Estimates, from a fitted model

Columns: ML-estimated fundamental gap [electron-volts]; ML-estimated thermal conductivity [W/(cm K)]; ML-estimated volume per atom [Å³]; ML-estimated high-frequency permittivity
Mg0.05Al2Cd0.95Se4: 3.05, 0.018, 25.3, 5.5
Ce0.9Nd0.1N: 1.02, 0.051, 16.29, 10.4
SnZr0.87Ti0.13Te3: 0.25, 0.0077, 30.4, 18.6
InSeBr7: 2.50, 0.0060, 33.6, 4.79
ScTa2CuSe6: 0.51, 0.012, 21.0, 13.5
Hg3Te3PO12: 3.54, 0.008, 14.82, 4.18
K2Te0.97O0.03: 2.01, 0.022, 43.8, 3.32
K2GdAg3Se4 [Pnma]: 1.66, 0.0061, 25.9, 6.3